Machine-learning estimates, not calculations

| Compound | Symmetry | Case | Method | Remark | Result |
|---|---|---|---|---|---|
| rhombohedral LaAlO3 | - | Zn-on-Al substitution and As on the La sublattice side by side | surrogate HSE06 | - | binding energy of the -3 complex 0.02 eV |
| wurtzite GaN | - | nearest-neighbour configuration of Hf on the Ga sublattice and substitutional Ge on the Ga site | surrogate HSE06 | - | complex binding energy, Ge_Ga(+1) + Hf_Ga(+1) → Ge_Ga–Hf_Ga(+2) -0.44 eV |
| fluorite-type NiSi2 | - | Ba_Ni bound to a nearest-neighbour Ni vacancy | ML-estimated r2SCAN | - | kinetic barrier to long-range diffusion 3.35 eV |
| α-quartz SiO2 | - | beryllium in place of one silicon atom next to zinc at a silicon site | ML-predicted HSE06 | shallow levels aren't counted | transition level above valence band (-3/-4) 4.71 eV |
| Si2N2O | - | 0 state of interstitial C atoms, orthorhombic | ML-estimated HSE06 | - | migration barrier 1.96 eV |
| zinc-blende InP | - | Zr in interstitial configuration in the +2 charge state | estimated r2SCAN | - | migration barrier 1.39 eV |
| zinc-blende GaAs | - | As_Ga substitutional defect with F occupying one As site as its nearest neighbour | estimated HSE06 | - | binding energy of the +2 complex 1.53 eV |
| monoclinic HfO2 | - | one Cr atom in an interstitial position with the H_i defect as its nearest neighbour | surrogate HSE06 | - | binding energy of the +4 complex -0.51 eV |
| bixbyite Y2O3 | - | nearest-neighbor pair of a V_O vacancy and a C atom occupying an Y site | surrogate HSE06 | shallow levels aren't counted | energy of the +2/+1 transition below the conduction band bottom 2.15 eV |
| monoclinic ZrO2 | P21/c | one C atom in an interstitial position directly beside the Hf-on-Zr substitution | surrogate HSE06 | shallow levels aren't counted | ε(+4/+1) − E_V 2.81 eV |
| hafnon, HfSiO4 | - | single Si vacancy as a nearest neighbour of substitutional Ta on the Si site | estimated HSE06 | shallow levels aren't counted | ε(-3/-4) − E_V 6.73 eV |
| HfZrO4 | Pc | one Be atom in place of a host Hf atom paired with S occupying one O site at nearest-neighbour distance, an ordered alloy | ML-predicted HSE06 | shallow levels aren't counted | transition level above valence band (0/-2) 2.75 eV |
| bixbyite In2O3 | - | Be in place of one In atom next to a H_i interstitial | ML-predicted HSE06 | shallow levels aren't counted | location of ε(+1/0) above the valence band edge 0.69 eV |
| zircon-type ZrSiO₄ | #141 | vanadium diffusing interstitially, doubly positive | ML-predicted r2SCAN | - | migration barrier 0.85 eV |
| alpha-SnO | P4/nmm | one F atom in place of a host O atom immediately neighbouring the Mg-on-Sn substitution | surrogate HSE06 | shallow levels aren't counted | energy of the +1/-1 transition above the valence band top 0.21 eV |
| diamond-cubic Ge | Fd-3m | nearest-neighbour configuration of an extra O atom between lattice sites and one Mg atom in place of a host Ge atom | estimated HSE06 | - | binding energy (positive if they attract) (between neutral defects) 0.51 eV |
| β-Si3N4 | - | one Cd atom in place of a host Si atom and Ti occupying one Si site on neighbouring sites | ML-HSE06 | shallow levels aren't counted | energy of the -1/-2 transition below the conduction band bottom 4.16 eV |
| α-Al2O3 | - | Zn atom at an interstitial site, q = 0 | ML-predicted r2SCAN | - | hopping barrier for long-range diffusion 1.47 eV |
| rutile GeO2 | P42/mnm | nearest-neighbour pair of the Sn_Ge substitutional defect and interstitial Ge | ML-predicted HSE06 | - | binding energy when E_F lies at the conduction band's bottom 0.16 eV |
| BN | F-43m | Y on B's site next to a vacancy of N | surrogate HSE06 | - | Fermi-level-dependent binding energy at mid-gap 2.81 eV |
| 3C-SiC | - | complex of B in place of one Si atom and Mg on the C site | ML-HSE06 | - | energy gain upon B_Si(-1) + Mg_C(-1) → B_Si–Mg_C(-2) 1.06 eV |
| diamond (C) | - | substitutional Se on the C sublattice beside an O atom occupying a C site | ML-HSE06 | - | binding energy (positive if they attract) (O_C(0) + Se_C(0) → O_C–Se_C(0)) 5.32 eV |
| wurtzite ZnO | P63mc | Zr_Zn substitution beside a Si atom occupying a Zn site | ML-predicted HSE06 | - | reaction energy gain for Si_Zn(+2) + Zr_Zn(+2) → Si_Zn–Zr_Zn(+4) -1.65 eV |
| diamond cubic Si | Fd-3m | Ag on Si's site next to Te on Si's site | ML-predicted HSE06 | shallow levels aren't counted | 0/-1 thermodynamic level below the CBM 0.23 eV |